Estimates, from a fitted model

# ML-estimated formation enthalpy [eV/atom]; ML-estimated highest Γ-point phonon frequency [wavenumbers]; ML-estimated Debye characteristic temperature [K]
Nd2O4SeSi, -3.31, 870, 370
Ca5Zn3, -0.20, 190, 230
Sr3SnO5, -2.83, 680, 400
SrSiF6 (strontium fluorosilicate) (C2/c), -3.82, 750, 370
Ga2BaO4, -2.59, 810, 360
Rb4NiW3O12, -2.21, 920, 290
CeBrO, -3.29, 410, 250
RhSn3, -0.36, 210, 260
Fe2NiPd2, -0.12, 270, 340
Zr2Bi (I4/mmm), -0.54, 220, 200
LaIS, -2.22, 270, 190
IrAu3, 0.19, 160, 180
YGa3, -0.59, 220, 280
Y3Rh4, -0.76, 220, 250
MoIr3S8, -0.56, 480, 370
Sr4Gd3CN7, -1.22, 1300, 310
CaHgO2, -1.95, 680, 230
Cs4ReSiCl12, -1.75, 470, 140
DyFO, -4.22, 510, 400
Sb2S1.98Te1.02 (R-3m), -0.25, 250, 200
OsIn2, 0.01, 220, 290
Mg0.0485Ni0.9215S2, -0.45, 490, 420
K2MgZn2O4, -2.00, 660, 410
Yb14Si19, -0.67, 400, 310